These calculated values have been blurred a little, so none is exact

* β-Ga2O3, Ca substituting for Ga paired with Hf in place of one Ga atom: approximate HSE06 ε(+1/0) measured down from the conduction band edge 3.72 eV
* rock-salt MgO, Na on the Mg sublattice and a vacancy left by a missing O atom on neighbouring sites: approximate HSE06 +1/0 level below the conduction band minimum 2.48 eV
* low quartz (SiO2), one P atom in place of a host Si atom as a nearest neighbour of N on the O sublattice: approximate HSE06 (remark: the host may rearrange around N_O–P_Si(-2)) distance of the 0/-2 level below the conduction band 0.38 eV
* anatase TiO2 in I41/amd, vacancy of O next to a vacancy of O: approximate HSE06 (remark: the host may rearrange around v_O–v_O(+3); at or just beyond a band edge in HSE06) distance of the +4/+3 level below the conduction band 0.5 eV
* monoclinic ZrO2, Cl on O's site next to F on O's site: approximate HSE06 E_C − ε(+2/+1) 0.34 eV
* monoclinic HfO2, Y on Hf's site next to a vacancy of O: approximate HSE06 -1/-2 level below the conduction band minimum 0.26 eV
* diamond (C), S in place of one C atom beside substitutional P on the C sublattice: approximate HSE06 (remark: P_C–S_C(+3) may not be converged) transition level below conduction band (+3/+2) 3.7 eV
* zircon-type HfSiO4, N on the O site beside a F_O substitution: approximate HSE06 (remark: the host may rearrange around F_O–N_O(-2)) energy of the 0/-2 transition below the conduction band bottom 1.33 eV
* sapphire (Al2O3), Y substituting for Al adjacent to La substituting for Al: approximate HSE06 +2/+1 thermodynamic level below the CBM 7.42 eV